At the ML-r2SCAN+rVV10 level, BiFeO₃(112̄0) grown on Bi₂O₂Te(103) shows a shortest interatomic distance across the interface of 2.12 Å.
At the ML-r2SCAN+rVV10 level, Fd-3m YIr2(111) on Fm-3m TaN(100) shows a shortest interatomic distance across the interface of 2.18 Å.
At the ML-r2SCAN+rVV10 level, R-3m CaGa2As2(11-20) on Pnma SrSnO3(001) shows a shortest interatomic distance across the interface of 1.95 Å.
At the ML-r2SCAN+rVV10 level, hexagonal NbN(101̄0) grown on DyNiSb(100) shows a shortest interatomic distance across the interface of 1.90 Å.
At the ML-r2SCAN+rVV10 level, AlF₃(0001) grown on NbGa₃(001) shows a shortest interatomic distance across the interface of 2.10 Å.
At the ML-r2SCAN+rVV10 level, CsAu(110) grown on V₂O₅(001) shows a shortest interatomic distance across the interface of 2.79 Å.
At the ML-r2SCAN+rVV10 level, BaHI(001) grown on La₂SiO₅(100) shows a shortest interatomic distance across the interface of 3.10 Å.
According to ML-r2SCAN+rVV10, Ni₃Sn₄(100) grown on CdGeAs₂(110) has a shortest interatomic distance across the interface of 2.25 Å.
At the ML-r2SCAN+rVV10 level, Mo₂C(010) grown on SrAs(101̄0) shows a shortest interatomic distance across the interface of 2.43 Å.
According to ML-r2SCAN+rVV10, ScGe(001) grown on PtIn₂(110) has a shortest interatomic distance across the interface of 2.52 Å.
According to ML-r2SCAN+rVV10, P63/mmc Ti3SiC2(0001) on Cmc21 Zn2PN3(100) has a shortest interatomic distance across the interface of 2.09 Å.
At the ML-r2SCAN+rVV10 level, P63/mmc WSe2(0001) on Fm-3m Li2S(111) shows a shortest interatomic distance across the interface of 2.92 Å.
At the ML-r2SCAN+rVV10 level, ScAuSn(100) grown on Y₃Al₅O₁₂(100) shows a shortest interatomic distance across the interface of 1.96 Å.
At the ML-r2SCAN+rVV10 level, BaZnO₂(011̄2) grown on Au(111) shows a shortest interatomic distance across the interface of 2.18 Å.
At the ML-r2SCAN+rVV10 level, LaPb₃(110) grown on BaCO₃(100) shows a shortest interatomic distance across the interface of 2.48 Å.
At the ML-r2SCAN+rVV10 level, Ga(001) grown on AgInTe₂(110) shows a shortest interatomic distance across the interface of 2.57 Å.
At the ML-r2SCAN+rVV10 level, R-3m LiCoO2(0001) on Fm-3m ScS(100) shows a shortest interatomic distance across the interface of 2.21 Å.
According to ML-r2SCAN+rVV10, TiSi₂(010) [Cmcm] grown on NbB(010) has a shortest interatomic distance across the interface of 2.49 Å.
According to ML-r2SCAN+rVV10, YH₂(111) grown on cubic ZrO₂(111) has a shortest interatomic distance across the interface of 2.12 Å.
At the ML-r2SCAN+rVV10 level, Pm-3m CsPbBr3(100) on R-3m KHoS2(0001) shows a shortest interatomic distance across the interface of 3.03 Å.
According to ML-r2SCAN+rVV10, V(110) grown on CaZnF₄(001) has a shortest interatomic distance across the interface of 2.00 Å.
At the ML-r2SCAN+rVV10 level, TaO₂(110) grown on SrO(100) shows a shortest interatomic distance across the interface of 1.99 Å.
At the ML-r2SCAN+rVV10 level, Ca₂ZnN₂(001) grown on ZnSnF₆(112̄0) shows a shortest interatomic distance across the interface of 2.23 Å.
At the ML-r2SCAN+rVV10 level, InGaO₃(112̄0) grown on PdP₂O₆(010) shows a shortest interatomic distance across the interface of 2.07 Å.